Estimated by a model fitted to DFT

crystal	theory	work of separation [J/m²]
P4/mmm NbIr(110) on P6/mmm NdGa2(10-12)	estimated r2SCAN+rVV10	3.34
tetragonal BaTiO3(100)/rhombohedral Ca2AsI(10-14)	estimated r2SCAN+rVV10	1
tetragonal WB(112)/antifluorite Ir2P(100)	estimated r2SCAN+rVV10	5.38
3C-Ag(100)/hexagonal Sc5Si3(10-10)	estimated r2SCAN+rVV10	2.36
tetragonal WO3(001)/rhombohedral NaN3(01-12)	estimated r2SCAN+rVV10	0.46
cubic Nb3Sn(111)/cubic Laves phase MgCu2(111)	estimated r2SCAN+rVV10	3.08
Pm-3m TbZn(111) on P-6m2 MoC(11-20)	estimated r2SCAN+rVV10	3.73
B1 CdO(100)/rhombohedral CdCl2(0001)	estimated r2SCAN+rVV10	0.37